# ML estimates for materials that may not exist

ML-r2SCAN+rVV10 gives cubic ZrO2(111) on a Ti3B4(001) substrate, coincidence cell 2 (remark: this method failed a lab check) a W_sep of 2.28 J/m2.